Predictions of a model fitted to DFT for known or invented materials (not calculations):

Calculations on C5H3Ag2N3O5 (P2_1/c) with ML-HSE06 yield an estimated band gap of 3.2 eV.

Calculations on Li5CuAl2 (Pbam) with ML-r2SCAN yield a shear modulus of 23 GPa.

With ML-r2SCAN, we obtain for SrRh2Ga2B (P4/mmm) a shear modulus of 74 GPa.

With ML-r²SCAN+rVV10 with HSE06 band edges, we obtain for the interface between Mo (110) and Na2O (111) an electron barrier of 2.4 eV.

With ML-HSE06, we obtain for the (10-1) facet of NaSrCdAlS4 (Pc) (from the bulk band edges) an ionization potential of 5.8 eV.

Calculations on NaYS2 (R-3m) (at 300 K) with ML-r2SCAN yield an isotopically pure lattice thermal conductivity of 5 W/(m K).

Calculations on Ba5Hf2CrC4N13 (P-1) with ML-r²SCAN+rVV10 yield a mean electron effective mass of 1.5 electron masses.

Calculations on CsLiGa2Se2Cl4 (P1) with ML-HSEsol yield an estimated band gap of 4.3 eV.